Machine-learning estimates (not calculations).

Within ML-r2SCAN, Ac5Bi2Th3AsO8Te (space group P4mm) (temperature: 300) is found to have a mean lattice thermal conductivity with one isotope of each element at 300 K by the Boltzmann equation in r2SCAN of 5.3 W/(m K).
Na4Ga3Si3O12I (space group P-43n) (temp. 300 K) was studied in ML-r2SCAN, where its isotopically pure lattice thermal conductivity equals 2.50 W/(m K).
Within ML-r2SCAN, Ba2Sr2TiSn2TeO13 (space group P2) (temperature: 300) is found to have a mean lattice thermal conductivity with one isotope of each element at 300 K by the Boltzmann equation in r2SCAN of 3.06 W/(m K).
C11H19NO (space group P2_1) was studied in ML-r2SCAN, where its mean lattice thermal conductivity with one isotope of each element at 300 K by the Boltzmann equation in r2SCAN equals 1.44 W/(m K).
Within ML-r2SCAN, SrSn2O5 (space group P-1) (at 300 K) is found to have an isotopically pure lattice thermal conductivity of 3.6 W/(m K).
Zr2ZnSn2HgO10 (space group R3) (temp. 300 K) was studied in ML-r2SCAN, where its isotopically pure lattice thermal conductivity equals 3.03 W/(m K).
Sn2SSe (space group P2_1) (temperature: 300) was studied in ML-r2SCAN+rVV10, where its mean lattice thermal conductivity with one isotope of each element at 300 K by the Boltzmann equation in r2SCAN equals 1.47 W/(m K).
Zn3BN3 (space group R3m) was studied in ML-r2SCAN, where its mean lattice thermal conductivity with one isotope of each element at 300 K by the Boltzmann equation in r2SCAN equals 8.9 W/(m K).
GaAlS3 (space group Cmc2_1) (temp. 300 K) was studied in ML-r2SCAN+rVV10, where its isotopically pure lattice thermal conductivity equals 9.1 W/(m K).
Within ML-r2SCAN+U, TiCo3Bi3Pb2O15 (space group Pnma) (temp. 300 K) is found to have an isotopically pure lattice thermal conductivity of 1.88 W/(m K).
Within ML-r2SCAN, Na4Sr3Ge2N6 (space group C2/m) (temp. 300 K) is found to have an isotopically pure lattice thermal conductivity of 2.01 W/(m K).
Within ML-r2SCAN+rVV10, CsRbSe2 (space group Pmc21) is found to have a mean lattice thermal conductivity with one isotope of each element at 300 K by the Boltzmann equation in r2SCAN of 0.56 W/(m K).
Within ML-r2SCAN, Mg2HfTiRhIrGeSi (space group R3m) (temperature: 300) is found to have a mean lattice thermal conductivity with one isotope of each element at 300 K by the Boltzmann equation in r2SCAN of 7.0 W/(m K).
Within ML-r2SCAN, KLi6TaO6 (space group R-3m) (temp. 300 K) is found to have an isotopically pure lattice thermal conductivity of 7.6 W/(m K).
Within ML-r2SCAN, PtSn2O6 (space group P42/mnm) is found to have a mean lattice thermal conductivity with one isotope of each element at 300 K by the Boltzmann equation in r2SCAN of 35 W/(m K).
Within ML-r2SCAN+rVV10, Zn2BeO3 (space group Cmc21) (temperature: 300) is found to have a mean lattice thermal conductivity with one isotope of each element at 300 K by the Boltzmann equation in r2SCAN of 22.0 W/(m K).
Ca3NiRu2O9 (space group P6_3/mmc) (temp. 300 K) was studied in ML-r2SCAN+U, where its isotopically pure lattice thermal conductivity equals 2.76 W/(m K).
Within ML-r2SCAN+rVV10, Ca2MgBeCd4Se8 (space group P-1) is found to have a mean lattice thermal conductivity with one isotope of each element at 300 K by the Boltzmann equation in r2SCAN of 1.08 W/(m K).
MgPbF6 (space group P-31c) (at 300 K) was studied in ML-r2SCAN+U, where its isotopically pure lattice thermal conductivity equals 4.0 W/(m K).
Ca2Ga2O2Se3 (space group Pnma) (at 300 K) was studied in ML-r2SCAN, where its isotopically pure lattice thermal conductivity equals 2.07 W/(m K).
Mg2ZnCdTe4 (space group Pmc2_1) (temperature: 300) was studied in ML-r2SCAN+rVV10, where its mean lattice thermal conductivity with one isotope of each element at 300 K by the Boltzmann equation in r2SCAN equals 5.4 W/(m K).
K2Ga2As2O (space group C2/m) (temperature: 300) was studied in ML-r2SCAN, where its mean lattice thermal conductivity with one isotope of each element at 300 K by the Boltzmann equation in r2SCAN equals 3.3 W/(m K).
Ca2In2O5 (space group Cc) (temp. 300 K) was studied in ML-r2SCAN, where its isotopically pure lattice thermal conductivity equals 3.5 W/(m K).
Within ML-r2SCAN, CdCr2Se4 (space group Fd-3m) (at 300 K) is found to have an isotopically pure lattice thermal conductivity of 8.7 W/(m K).
Al4In3Ga3P6S6 (space group P1) was studied in ML-r2SCAN+rVV10, where its mean lattice thermal conductivity with one isotope of each element at 300 K by the Boltzmann equation in r2SCAN equals 11.0 W/(m K).
Within ML-r2SCAN, Cs2BeO2 (space group I-4m2) is found to have a mean lattice thermal conductivity with one isotope of each element at 300 K by the Boltzmann equation in r2SCAN of 1.06 W/(m K).
Fr2Ag2TiSe4 (space group C222) (temp. 300 K) was studied in ML-r2SCAN+rVV10, where its isotopically pure lattice thermal conductivity equals 0.66 W/(m K).
Within ML-r2SCAN+rVV10, LaSb2O4Br (space group P4/mmm) is found to have a mean lattice thermal conductivity with one isotope of each element at 300 K by the Boltzmann equation in r2SCAN of 5.6 W/(m K).
Li2PbTiO4 (space group P2_12_12_1) (temperature: 300) was studied in ML-r2SCAN, where its mean lattice thermal conductivity with one isotope of each element at 300 K by the Boltzmann equation in r2SCAN equals 1.39 W/(m K).
CdGaSbS (space group R3m) (at 300 K) was studied in ML-r2SCAN+rVV10, where its isotopically pure lattice thermal conductivity equals 12.7 W/(m K).
Sc4In6Sn2Pd3Se20 (space group P1) (at 300 K) was studied in ML-r2SCAN+rVV10, where its isotopically pure lattice thermal conductivity equals 0.70 W/(m K).
Sr2MgTeO6 (space group Fm-3m) (temp. 300 K) was studied in ML-r2SCAN, where its isotopically pure lattice thermal conductivity equals 4.3 W/(m K).